Predictions of a model fitted to DFT (not first-principles results).

Calculations on orthorhombic Sr2MnS3F2 [Pnma] with ML-DFT-r2SCAN yield a logarithmic derivative of the magnetic moment with respect to volume of 0.3.
With ML-DFT-r2SCAN, we obtain for Mn4V7CoGe4 [P63/mmc] a logarithmic derivative of the magnetic moment with respect to volume of 2.4.
With ML-DFT-r2SCAN, we obtain for Ga2CrN3 [Cmc21] a logarithmic derivative of the magnetic moment with respect to volume of 0.5.
With ML-DFT-r2SCAN, we obtain for CuTi(PO4)2 [P21/m] a logarithmic derivative of the magnetic moment with respect to volume of 0.0.
Calculations on cubic BaAl3Ru [Pm-3m] with ML-DFT-r2SCAN yield a logarithmic derivative of the magnetic moment with respect to volume of 1.2.
With ML-r2SCAN+U, we obtain for rhombohedral CoAl2GeO6 [R3] a logarithmic derivative of the magnetic moment with respect to volume of 0.0.
With ML-r2SCAN+U, we obtain for GeRu2O7 [C2/c] a logarithmic derivative of the magnetic moment with respect to volume of 0.5.
With ML-DFT-r2SCAN, we obtain for cubic CaLuIr4 [F-43m] a logarithmic derivative of the magnetic moment with respect to volume of 5.3.